ML-r2SCAN+rVV10 gives Ba4As2O(001) covered by BaSe3(001) (remark: this method failed a lab check) a work of separation per unit area of 0.83 J/m2.
ML-r2SCAN+rVV10 predicts that ZnSiN2(010) covered by cubic ZnS(110), lattice match 2 (remark: this method failed a lab check) has a work of separation per unit area of 0.94 J/m2.
ML-r2SCAN+rVV10 gives MgO2H2(0001) covered by Ag2BaSnSe4(010) (remark: this method failed a lab check) a work of separation per unit area of 0.20 J/m2.
ML-r2SCAN+rVV10 gives Im-3m Mo(110) on F-43m BAs(100), fit 2 (remark: this method failed a lab check) a work of separation per unit area of 3.35 J/m2.